Within ML-r²SCAN with HSE06's shift, amorphous 67.5SiO$_2$·27.8Y$_2$O$_3$·4.6P$_2$O$_5$ (remark: a learned potential made the glass; this method failed a lab check) is found to have an estimated band gap energy by the Tauc method of 6.49 eV.
amorphous Y53Sb26Ta21 oxynitride with 20% N was studied in ML-r2SCAN (remark: a learned potential made the glass), where its estimated E$_g$ including tail states equals 2.91 eV.
Within ML-r²SCAN+rVV10, P21/m HfSe3(001) on Pm-3m SrTiO3(100) (remark: this method failed a lab check) is found to have a work of separation W$_{sep}$ of 0.43 J m-2.
Within ML-r²SCAN with HSE06 band edges, the AlGaN$_2$(10$\bar{1}$0)–Au$_2$Pb interface (remark: this method failed a lab check) is found to have a φ$_{Bn}$ of 2.04 eV.
Within ML-r2SCAN, amorphous Si$_{0.54}$Y$_{0.38}$Mg$_{0.08}$O$_{0.487}$N$_{0.829}$ (remark: a learned potential made the glass) is found to have a total dielectric constant (electronic + ionic) of 13.7.
Sr$_{\mathrm{Cs}}$ in Cs$_4$AgAuP$_2$ (C2/m, #12) was studied in ML-HSE06 (remark: further charges may be stable), where its (0/-) thermodynamic transition level above the valence band edge equals 1.56 eV.
ZnS$_{1-x}$Te$_x$ (x = 0.375)/GaAs on a (001) InP substrate was studied in ML-HSE06 + SOC (remark: this method failed a lab check), where its CBO (GaAs − ZnS$_{0.625}$Te$_{0.375}$) equals -0.49 eV.
Be$_2$NiSiSe$_4$ (I$\bar{4}$, #82) was studied in ML-r2SCAN, where its estimated band gap equals 0.70 eV.
Al$_{\mathrm{N}}$ in Ca$_3$Al$_2$N$_4$ (C2/c, #15) was studied in ML-HSE06 (remark: further charges may be stable), where its (+/0) thermodynamic transition level above the valence band edge equals 1.86 eV.
Ti2Cr4B3TeAs2 (C2/m) was studied in ML-r²SCAN+rVV10, where its estimated band gap equals 0.00 eV.
Within ML-r2SCAN, a (0001) slab of Ba$_2$BiBr (R$\bar{3}$m, #166) is found to have an IP of 3.75 eV.
Within ML-r²SCAN with HSE06 band edges, interstitial Nb in Sr3W2O9 (C2/c) (in the growth that favours it most) (remark: further charges may be stable) is found to have a midgap formation energy of -0.87 eV.
Ba$_2$BiInS$_5$ (Cmc2$_1$, #36) was studied in ML-r²SCAN and r²SCAN+rVV10, where its low-frequency dielectric constant equals 22.0.
Within an ML model of a dielectric-dependent hybrid + SOC, K0.5Ag0.5NbO3/LaScO3 on LaSc0.25In0.75O3(001) (remark: this method failed a lab check) is found to have a CBO (LaScO$_3$ − K$_{0.5}$Ag$_{0.5}$NbO$_3$) of 3.05 eV.
Within ML-r²SCAN with HSE06's shift, amorphous Sn$_{11}$As$_{34}$Se$_{55}$ (remark: a learned potential made the glass; this method failed a lab check) is found to have an estimated band gap energy by the Tauc method of 1.30 eV.
Within ML-r2SCAN, Na2CrSbSe4 (P-1) is found to have an electron effective mass m* of 1.17 m_e.